- C12H7Br2NO6 in No. 7: ML-r2SCAN+rVV10 hole eff. mass 6.7 m_0
- Ga4Sc2AuAg2Li3O12 in No. 12: ML-DFT-r2SCAN bulk elastic modulus 139 GPa
- a-Si0.89Ti0.11Ox: ML-r2SCAN+rVV10 (remark: a learned potential made the glass) Young's modulus (Y) 64 GPa
- NbAl3 (niobium trialuminide) in No. 166, (01-12) surface: ML-r2SCAN+rVV10 WF 4.34 eV
- Sr2CoB2O6 in No. 12, (001) surface, from the bulk band edges: ML-DFT-HSE06 valence band maximum below the vacuum level 4.51 eV
- bismuth oxybromide monolayer on an indium(001) electrode: ML-r2SCAN+rVV10 unrelaxed interfacial cleavage energy 0.29 J/m²
- a-Se0.59S0.41: ML-r2SCAN+rVV10 (remark: a learned potential made the glass) density ρ 3.34 g/cc
- ZnSrH2Cl2 in No. 4: ML-DFT-r2SCAN hole eff. mass 2.26 m_0
- Sn7TiO16 in No. 71, Ir_Ti: ML-DFT-HSE06 (remark: further charges may be stable) (0/1−) acceptor level above the valence band 2.66 eV
- KRb2SbF6 in No. 146: ML-DFT-r2SCAN electron effective mass m* 1.90 m_0
- tin dioxide (110)/magnesium antimonide (10-11) junction, coincidence cell 2: ML-r2SCAN+rVV10 (remark: this method failed a lab check) separation work 1.33 J/m²
- Mg4Ca2GeSe7 in No. 1: ML-r2SCAN and r2SCAN+rVV10 ε∞ 6.50
- Y3Pt4Zn2 in C2/m: ML-DFT-r2SCAN free-carrier plasma frequency 3.98 eV
- Pd(001) on B-ended HfB2(0001) (aluminium diboride structure): ML-r2SCAN+rVV10 (remark: this method failed a lab check) ideal work of separation (W_sep) 4.83 J/m²
- Ca5Si3 on c-BN(110): ML-r2SCAN with HSE06 band edges (remark: this method failed a lab check) n-type Schottky barrier 2.14 eV
- Cd15Cu4Se3S14 in P-3: ML-HSEsol (remark: without LO-TO splitting) top zone-centre optical mode 319 cm⁻¹